{"compound": "MnAlCoSiO6", "space_group": "P1", "method": "ML-HSE06", "optical dielectric constant": 3.23}
{"compound": "La2SiO4Te", "space_group": "Pbcm", "system": "absolute temperature 300 K", "method": "ML-r2SCAN", "isotopically pure lattice thermal conductivity [W/(m·K)]": 2.44}
{"compound": "Zn2Sn2SbP3", "space_group": "P2221", "method": "ML-r2SCAN", "remark": "without LO-TO splitting", "highest Γ-point phonon frequency [cm^-1]": 337}
{"compound": "FeCoS2O6F5", "space_group": "Pc", "method": "ML-r²SCAN+U", "remark": "without LO-TO splitting", "highest Γ-point phonon frequency [cm^-1]": 1246}
{"compound": "NaBr(110) (Fm-3m)/Si3N4(10-10) (P31c) stack", "method": "ML-r²SCAN+rVV10", "remark": "this method failed a lab check", "work of separation W_sep [J/m²]": 1.15}
{"compound": "Mn3Pt5Rh10", "space_group": "Cmmm", "method": "ML-PBEsol", "electron-phonon resistivity at 300 K [uOhm cm]": 29.9}
{"compound": "SnV2", "space_group": "Fd-3m", "system": "neutral Sn vacancy, Sn-rich", "method": "ML-r2SCAN", "formation energy E_f [eV]": 3.04}
{"compound": "monolayer ZrSe2 on a PdBi2 electrode", "method": "ML-r²SCAN+rVV10", "rigid work of separation [J/m²]": 0.46}
{"compound": "Tl6Ga5Ag4Pt15", "space_group": "I-4", "method": "ML-r2SCAN", "Drude plasma frequency [eV]": 3.06}
{"compound": "AlSb/Ga0.0625Al0.9375Sb heterojunction, coherently strained to (001)-oriented GaAs0.0625Sb0.9375", "method": "ML-HSE06 with spin–orbit coupling", "remark": "this method failed a lab check", "valence band offset Ev(AlSb) − Ev(Al0.9375Ga0.0625Sb) [eV]": -0.03}
{"compound": "Ba3Sn2", "space_group": "P43212", "system": "Sb_Sn", "method": "ML-r²SCAN with HSE06 band edges", "remark": "further charges may be stable", "acceptor level (-1/0) above Ev [eV]": 0.67}
{"compound": "amorphous Si71Y22Sc7 oxynitride with 30% N", "method": "an ML model of a learned potential", "ρ_mass [g/cc]": 3.30}
{"compound": "Cu3Au(111)–HfSiO4(100) interface", "method": "ML-r²SCAN+rVV10 with HSE06 band edges", "Ec − EF at the interface [eV]": 2.75}
{"compound": "Si0.96875Ge0.03125/Si0.34375Ge0.65625 on Si0.25Ge0.75(110)", "method": "ML-HSE06 with spin–orbit coupling", "remark": "this method failed a lab check", "valence band offset Ev(Si0.96875Ge0.03125) − Ev(Si0.34375Ge0.65625) [eV]": -0.34}
{"compound": "TiFePd6", "space_group": "P63/mmc", "method": "ML-HSE06", "predicted VBM–CBM gap [eV]": 0.00}
{"compound": "amorphous Nb34Zr30Zn22Cu14 oxide", "method": "ML-r²SCAN with HSE06's shift", "remark": "a learned potential made the glass; this method failed a lab check", "predicted Tauc optical gap [eV]": 4.09}